KCoTiO4 has an ML-estimated volume per atom of 13.45 Å³ at room temperature.
Room-temperature ML-estimated volume per atom of RbSmPdO3: 16.3 Å³
We study Gd4MnMg, whose ML-estimated atomic volume is 28 Å³.
SrOs2Te2 is known to have a room-temperature ML-estimated volume per atom V₀ of 23.4 Å³ per atom.
For Na3CrP3N3O4: ML-estimated volume per atom ≈ 14.86 Å³
Answer: the room-temperature ML-estimated average atomic volume of V5H4BO3N2Cl3 is 12.50 Å^3.
Example 2.3. NaZnPHO5 has an ML-estimated atomic volume of 10.61 Å^3.
Regarding Sr2CeBr7, its ML-estimated atomic volume is 33.4 Å³ per atom.
material=SiGeIr, property=ML-estimated average volume per atom, value=15.52 Å³
MgCu3H6Cl2O5.76S0.24 is associated with an ML-estimated volume per atom of 11.22 Å³.
> what's the room-temperature ML-estimated average volume per atom of Sr2B5H2BrO10?
11.0 Å³
KCeAlF6; ML-estimated volume per atom; 15.12 Å³ per atom
At 300 K, K2Ca3Se4O12 (P21/c) has an ML-estimated mean atomic volume of 16.91 Å³ per atom.
Here we consider FeTaS (Pnma), which has an ML-estimated mean atomic volume of 13.8 Å³.
So the ML-estimated volume per atom of GdCeGe is 27.8 Å^3.
For the model, Yb4Mn4Sn7 gets an ML-estimated atomic volume Ω of 22.2 Å³.